Estimates, from a fitted model

cubic La0.27Nd0.73Se (space group Fm-3m, no. 225): ML-estimated workfunction = 2.76 eV
V0.3Nb0.7, ML-estimated photoelectric work function: 4.25 eV (RT)
ML-estimated work function (Ag2NaPtF6): 5.61 eV
The ML-estimated work function φ of Ba2As0.42Sb1.58S5 is usually quoted as 4.63 eV.